Q: What does ML-r2SCAN give for ThMg5Ta3O11 [R-3m]?
A: The estimated Eg is 0.81 eV.

Q: What does ML-r2SCAN give for SrPdAl11 [C2/m]?
A: The estimated Eg is 0.00 eV.